Estimates from a network trained on simulations (not first-principles results):

Pm-3m RuAl(110) on R-3 La4Ti3O12(0001)
functional: ML-r2SCAN+rVV10
remark: this method failed a lab check
work per unit area to separate the interface into two free surfaces: 1.3 J/m²

yttrium nitride (100)/iron disilicide (010)
functional: ML-r2SCAN+rVV10
remark: this method failed a lab check
work per unit area to separate the interface into two free surfaces: 1.8 J/m²